Machine-learning estimates for known or invented materials:

| Crystal | Space group | System | Method | Remark | Result |
|---|---|---|---|---|---|
| TiWN2 | P63/mmc, #194 | neutral point defect V(N), in the nitrogen-rich limit | ML-DFT-r2SCAN | - | ΔEf 0.82 eV |
| Be3ScN3 | P-31m, #162 | - | ML-DFT-r2SCAN | - | conduction-band effective mass 0.67 m_0 |
| Cs3CdCl5 | I4/mcm, #140 | - | ML-r2SCAN and r2SCAN+rVV10 | - | electronic part of the relative permittivity (εel) 2.64 |
| CaRuO4 | P-1, #2 | - | ML-DD-r2SCANH | - | estimated band gap 2.68 eV |
| NaTa0.25Sb0.75O3/LaAlO3 heterojunction grown on LSAT(001) | - | - | an ML model of a dielectric-dependent hybrid + SOC | this method failed a lab check | Ev(NaTa0.25Sb0.75O3) - Ev(LaAlO3) -0.71 eV |
| ordered SrBr0.5Cl1.5 | Amm2, #38 | - | ML-r2SCAN+rVV10 | - | conduction-band effective mass 0.49 m_0 |
| GaAs0.25P0.75/In0.125Ga0.875As heterojunction grown on AlAs0.875Sb0.125(001) | - | - | ML-HSE06 + SOC | this method failed a lab check | Ec(In0.125Ga0.875As) - Ec(GaAs0.25P0.75) -0.28 eV |
| Pnma HfSi(210) on C2/m Ga2O3(100) | - | - | ML-r2SCAN+rVV10 with HSE06 band edges | this method failed a lab check | electron injection barrier 0.16 eV |
| ScNi2 (110) (Fd-3m)/AgIn5Se8 (001) (P-42m) | - | - | ML-r2SCAN+rVV10 with HSE06 band edges | this method failed a lab check | electron injection barrier 0.56 eV |
| Al18Zn10Ga3Ni5 | P2/m | - | ML-DFT-r2SCAN | - | K0 101 GPa |
| NbRh on CdSe(000-1) | - | - | ML-DFT-r2SCAN | - | interfacial energy per unit area (γ_int) 0.50 J m-2 |
| BaIr2Cu4 | I4/mmm, #139 | - | ML-DFT-r2SCAN | - | estimated band gap 0.00 eV |
| CdY2O4 | Pnma, #62 | - | ML-r2SCAN+rVV10, averaged at 300 K | - | mean hole effective mass mh* 2.96 m_0 |
| melt-quenched amorphous As35Ga10Se33Te22 | - | - | ML-DFT-HSE06 | a learned potential made the glass | estimated band gap excluding tail states 1.71 eV |
| melt-quenched amorphous In0.49Zn0.39Ga0.12O1.3 | - | - | ML-r2SCAN+rVV10 | a learned potential made the glass | Young's modulus E 103 GPa |
| ordered Mg0.2Cd0.8Te | R3m, #160 | point defect F(Te), growth conditions giving the lowest defect formation energy | ML-r2SCAN+rVV10 with HSE06 band edges | further charges may be stable | midgap formation energy 1.84 eV |